ML estimates for materials that may not exist:

With ML-HSE06 + SOC, we obtain for GaSb/In0.625Ga0.375As0.5Sb0.5 on GaSb(001) (remark: this method failed a lab check) a valence-band offset (GaSb minus In0.625Ga0.375As0.5Sb0.5) of 0.20 eV. With ML-HSE06 + SOC, we obtain for the Al0.75Ga0.25As0.8125P0.1875/Al0.25Ga0.75As0.8125Sb0.1875 heterojunction on a (110) In0.1875Al0.6875Ga0.125P substrate (remark: this method failed a lab check) a valence-band offset (Al0.75Ga0.25As0.8125P0.1875 minus Al0.25Ga0.75As0.8125Sb0.1875) of -0.77 eV. With ML-HSE06 + SOC, we obtain for the HgMgTe (Hg content 62.5%)/ZnTe heterojunction on a (110) CdTe substrate (remark: this method failed a lab check) a valence-band offset (Hg0.625Mg0.375Te minus ZnTe) of -0.08 eV. Calculations on the In0.25Ga0.75As0.4375P0.5625/InP heterojunction on a (001) GaAs substrate with ML-HSE06 + SOC (remark: this method failed a lab check) yield a valence-band offset (In0.25Ga0.75As0.4375P0.5625 minus InP) of 0.07 eV. With ML-HSE06 + SOC, we obtain for the AlGaAs (Al content 12.5%)/Al0.4375Ga0.5625As0.75P0.25 heterojunction on a (001) GaAs substrate (remark: this method failed a lab check) a valence-band offset (Al0.125Ga0.875As minus Al0.4375Ga0.5625As0.75P0.25) of 0.26 eV. With ML-HSE06 + SOC, we obtain for GaAs0.75P0.25/Al0.25Ga0.75As on GaAs0.875P0.125(001) (remark: this method failed a lab check) a valence-band offset (GaAs0.75P0.25 minus Al0.25Ga0.75As) of 0.04 eV. With ML-HSE06 + SOC, we obtain for the SiGe (Ge content 50%)/SiGe (Ge content 34.375%) heterojunction on a (001) Si0.25Ge0.75 substrate (remark: this method failed a lab check) a valence-band offset (Si0.5Ge0.5 minus Si0.65625Ge0.34375) of 0.07 eV. Calculations on the InAlP (In content 56.25%)/AlAs heterojunction on a (001) GaAs substrate with ML-HSE06 + SOC (remark: this method failed a lab check) yield a valence-band offset (In0.5625Al0.4375P minus AlAs) of -0.15 eV. With ML-HSE06 + SOC, we obtain for Al0.875Ga0.125As0.5625P0.4375/Hg0.4375Zn0.5625S on InP(001) (remark: this method failed a lab check) a valence-band offset (Al0.875Ga0.125As0.5625P0.4375 minus Hg0.4375Zn0.5625S) of 0.47 eV. Calculations on the Zn0.3125Cd0.6875Se0.875Te0.125/InAsP (P content 25%) heterojunction on a (001) InP substrate with ML-HSE06 + SOC (remark: this method failed a lab check) yield a valence-band offset (Zn0.3125Cd0.6875Se0.875Te0.125 minus InAs0.75P0.25) of -0.55 eV. Calculations on GaAs0.875Sb0.125/Zn0.125Mg0.875S on Ge(110) with ML-HSE06 + SOC (remark: this method failed a lab check) yield a valence-band offset (GaAs0.875Sb0.125 minus Zn0.125Mg0.875S) of 2.54 eV. With ML-HSE06 + SOC, we obtain for the GaAs/GaAsP (P content 93.75%) heterojunction on a (001) GaAs substrate (remark: this method failed a lab check) a valence-band offset (GaAs minus GaAs0.0625P0.9375) of 0.25 eV.